Machine-learning estimates, not calculations

monoclinic hafnium oxide [P2<sub>1</sub>/c], Mo substitutional on Hf adjacent to the O self-interstitial (Mo<sub>Hf</sub>–O<sub>i</sub>); estimated HSE06 hybrid DFT; binding energy of the complex ((Mo<sub>Hf</sub>-O<sub>i</sub>)<sup>0</sup> formed from Mo<sub>Hf</sub><sup>2+</sup> + O<sub>i</sub><sup>2-</sup>, energy cost of separating the pair) 1.26 eV